Compound  Symmetry  Theory  Vibrational free energy F$_{vib}$ at T = 600 K [meV/atom]
PdAlCrO$_{4}$  P2$_{1}$, #4  ML-r2SCAN+U  -11
ZnSc$_{2}$HfO$_{6}$  R3, #146  ML-r²SCAN  -49
SrDy$_{2}$Te$_{4}$  Pnma, #62  ML-r²SCAN  -241
Zr$_{4}$CoN  P4/mcc, #124  ML-r²SCAN  -129
Rb6CuGe3F21  P63mc  ML-r2SCAN+U  -116
Bi$_{6}$TaO$_{12}$  R-3, #148  ML-r²SCAN  -118
GaO(OH)  Pmn21  ML-r2SCAN+U  61
Ba$_{2}$ZnSi$_{2}$O$_{7}$  P-42$_{1}$m, #113  ML-r²SCAN  -46
Li$_{4}$Mg(NH$_{2}$)$_{6}$  C222$_{1}$, #20  ML-r²SCAN  122
ScGaO$_{3}$  R-3, #148  ML-r²SCAN  -29
NaCa$_{2}$SnPO$_{7}$  P2$_{1}$/c, #14  ML-r²SCAN  -34
BiFeWO6  P63/mmc  ML-r²SCAN  -65
GaCu$_{2}$Ge$_{18}$  Pmma, #51  ML-r²SCAN  -156
NaCoH$_{4}$  I4$_{1}$/a, #88  ML-r2SCAN+rVV10  75
NaCo5S8  F-43m  ML-r²SCAN  -85
calcium ferrite (CaFe$_{2}$O$_{4}$)  I-4m2, #119  ML-r2SCAN+U  -50